Neural-network predictions (not first-principles results):

Calculations on the Mn3Ti/amorphous Al2O3 interface with ML-r2SCAN (remark: a learned potential made the glass) yield an unrelaxed work of adhesion of 3.0 J/m². With ML-r2SCAN, we obtain for the MgPt/amorphous SiO2 interface (remark: a learned potential made the glass; this method failed a lab check) an effective work function (EWF) of 3.5 eV. Calculations on a (010) slab of WNiLaNaO6 (P2_1/m, No. 11) (from the bulk band edges) with ML-r²SCAN+U yield an ionization energy of 6.7 eV. With ML-r²SCAN+rVV10, we obtain for IrTa4C2 (Cmcm, No. 63) a shear elastic modulus of 131 GPa. Calculations on monolayer BiOCl on IrO2(110) with ML-r²SCAN+rVV10 with HSE06 band edges (remark: this method failed a lab check) yield an n-type Schottky barrier of 0.3 eV. Calculations on the magnesium self-interstitial (Mg_i) in VMg2N3 (C2/c, No. 15) (in the growth that favours it most) with ML-r²SCAN with HSE06 band edges (remark: further charges may be stable) yield a formation energy for EF in the middle of the band gap of 2.4 eV. Calculations on TaSr2O3N (Immm, No. 71) with ML-HSE06 (remark: without LO-TO splitting) yield a highest phonon wavenumber at q = 0 (without LO–TO splitting) of 853 cm⁻¹. With ML-r2SCAN, we obtain for Mo2Fe4ZnLi2O14 (Immm, No. 71) (at 300 K) a monoisotopic lattice thermal conductivity of 3 W/m-K.